formula & system & method & solution energy E_sol (elemental solute reference) [eV] \\
\hline
fcc Pt & dilute In impurity & ML-DFT (r2SCAN) & -1.69 \\